Properties predicted by machine learning for known or invented materials

We ran ML-r2SCAN, from the Fermi surface on Mn2CrSe4 in C2/m and found that its mean plasma frequency is 1.9 eV.
When Zr2Ir2In in P4/mbm is calculated with ML-r²SCAN, the plasma frequency is 4.0 eV.
When Hf2NbFe in P3m1 is calculated with ML-r²SCAN, the plasma frequency is 3.1 eV.
When Ra4Sr in R-3m is calculated with ML-r²SCAN, the plasma frequency is 1.7 eV.